formula & symmetry & system & theory & result \\
\hline
BaPbP2Se8 & P-3 & - & ML-r2SCAN+rVV10 & bulk modulus B 29 GPa \\
SrF$_2$(111)/SrMg$_2$Sb$_2$(0001) & - & - & ML-r2SCAN+rVV10 with HSE06 band edges & VBM of SrF$_2$ relative to SrMg$_2$Sb$_2$ -6.4 eV \\
TiTa$_2$NbB$_4$ & Pmm2 & (010) face & ML-DFT-r2SCAN & work function 4.0 eV \\
ZrSiO$_4$ & I4$_1$/amd & (100) face, from the bulk band edges & ML-DFT-r2SCAN & valence band maximum below the vacuum level 8.2 eV \\
Li$_2$SnO$_3$ & P3$_1$12 & (11-22) face, from the bulk band edges & ML-DFT-r2SCAN & valence band maximum below the vacuum level 6.7 eV \\
K$_3$Y$_3$Bi$_2$O$_9$ & C2 & calculated at 300 K & ML-DFT-r2SCAN & κ$_L$ (isotopically pure) 2.3 W/(m K) \\
ZrZnFe2O6 & C2/c & - & ML-r2SCAN+U & hole effective mass 4 mₑ \\
As$_2$Te & P-3m1 & (21-32) face & ML-DFT-r2SCAN & work function 4.6 eV \\